ML-r2SCAN+rVV10 gives a Cd2H4SeSBr4(001) slab (No. 12) a surface energy per unit area of 0.15 J m-2.
ML-r2SCAN+rVV10 with HSE06 band edges gives P63/m Si3N4(10-10) on R-3m KTbS2(10-14) (remark: 4f levels left out) a barrier height for holes going from Si3N4 to KTbS2 of -0.46 eV.
ML-r2SCAN+rVV10 with HSE06 band edges predicts that monolayer Bi2Se3 on CoSi2(111) (remark: this method failed a lab check) has an n-type barrier height of -0.55 eV.
ML-r2SCAN meta-GGA predicts that amorphous SiO2/HfO2 with an oxide layer of 75% Dy and 25% Mo (remark: a learned potential made the glass; this method failed a lab check; the HfO2 is largely crystalline) has a ΔV_T of -0.290 V.
ML-r2SCAN meta-GGA gives a MnHf2TaN5(100) slab (No. 12) an ionization energy of 3.70 eV.
ML-HSE06 hybrid DFT gives SrZn(OH)4·H2O (No. 2) an estimated band gap of 5.43 eV.
ML-r2SCAN+rVV10 gives a BaCdSbF(102) slab (No. 129) an ionization energy of 3.44 eV.
ML-r2SCAN+rVV10 gives β-YF3-structured YF3 (010) with a Cu (111) overlayer (remark: this method failed a lab check) a work of separation of 0.39 J m-2.